Surrogate-model predictions

According to ML-predicted r2SCAN+rVV10, the hexagonal Nb₅N₆(0001)/InSe(0001) [P6̄m2] interface (remark: this method failed a lab check: work of separation) has a work of separation of 1.26 J/m².